Values estimated by a neural network for known or invented materials

[ML-RPBE] ZnSiAs2 (space group I-42d), (102) surface: Cl adsorption energy (RPBE) = -0.70 eV
[ML-r2SCAN+rVV10] TiNb2Cu2Te6Ir (space group P-3m1), neutral vacant Cu site, μ_Cu at the Cu-rich limit: E_form = 0.01 eV
[an ML model of a dielectric-dependent hybrid with spin–orbit coupling] junction between Ba0.5Sr0.5Sn0.5Ge0.5O3 and K0.5Na0.5TaO3, (001) orientation, at the in-plane lattice constant of BaSn0.25Ti0.75O3 (remark: this method failed a lab check): hole barrier from Ba0.5Sr0.5Sn0.5Ge0.5O3 into K0.5Na0.5TaO3 = 0.01 eV
[ML-PBEsol] (120)-oriented MoNb4S4 surface (space group I4/m): work function Φ = 3.77 eV
[ML-HSE06] a-Ga20Ge22Se43Si15 (remark: a learned potential made the glass): estimated band gap excluding tail states = 1.98 eV
[ML-r2SCAN+rVV10 with HSE06 band edges] Cs2GeTe4 (space group Pnma), Cs on Ge's site, in the growth that favours it most (remark: further charges may be stable): defect formation enthalpy with the Fermi energy at midgap = 2.25 eV
[ML-r²SCAN] GeNb5W2 (space group I4/mmm): estimated energy band gap = 0.00 eV
[ML-r2SCAN+U and HSE06] BaAgNiF6 (space group C2): static k value = 7.6
[ML-r²SCAN] BiIn2AlS6 (space group P21/m): ε_elec from r2SCAN = 6.86
[ML-r2SCAN+rVV10] a-In2O3-SnO2-MgO-ZnO (23.7 mol% SnO2, 20.7 mol% MgO and 7.4 mol% ZnO, balance In2O3) (remark: a learned potential made the glass): mass density = 6.43 g/cm³
[ML-r²SCAN] Mg5Ni6Al11 (space group Cmmm): estimated energy band gap = 0.00 eV
[ML-r²SCAN] SrNdAlGeO6 (space group P4/n), at 300 kelvin: lattice thermal conductivity without isotope scattering = 6.9 W/m·K